{"compound": "Pt3Ge2Te", "space_group": "Pnma", "system": "(100) surface", "method": "ML-r2SCAN+rVV10", "surface energy [J/m²]": 0.88}
{"compound": "W3Ca in contact with a-SiO2", "method": "ML-r2SCAN", "remark": "a learned potential made the glass; this method failed a lab check", "effective work function [eV]": 3.07}
{"compound": "Ba3P2O8(0001) on BiOF(001)", "method": "ML-r2SCAN+rVV10", "remark": "this method failed a lab check", "work of separation [J/m²]": 0.34}
{"compound": "hexagonal CaPtSn(30-32) slab", "space_group": "P-62m", "method": "ML-r2SCAN", "surface energy [J/m²]": 0.95}
{"compound": "tetragonal BiCa2NSr", "space_group": "P4/mmm", "method": "ML-r2SCAN+rVV10", "mean electron mass [electron masses]": 0.187}
{"compound": "hexagonal NbN(10-10) deposited on ZrSe3(001)", "method": "ML-r2SCAN+rVV10 with HSE06 band edges", "remark": "this method failed a lab check", "electron barrier [eV]": 0.68}
{"compound": "Cu2GeSe3(010) on SrBiO3(011)", "method": "ML-r2SCAN+rVV10", "remark": "this method failed a lab check", "work of separation [J/m²]": 1.15}
{"compound": "YO2", "space_group": "C2/m", "system": "(11-1) surface", "method": "ML-r2SCAN", "surface energy [J/m²]": 0.98}
{"compound": "BiGaO3(001)/Sr3V2O8(0001) junction", "method": "ML-r2SCAN+rVV10 with HSE06 band edges", "valence offset (film less substrate) [eV]": 0.29}
{"compound": "monoclinic Ga4O8Sn", "space_group": "C2/m", "method": "ML-r2SCANh", "static permittivity": 9.7}
{"compound": "orthorhombic Cu2Pd", "space_group": "Immm", "method": "ML-r2SCAN", "bulk modulus [GPa]": 172}
{"compound": "WCr2", "space_group": "Fmmm", "system": "(001) surface", "method": "ML-RPBE", "adsorption energy of H by RPBE [eV]": -0.73}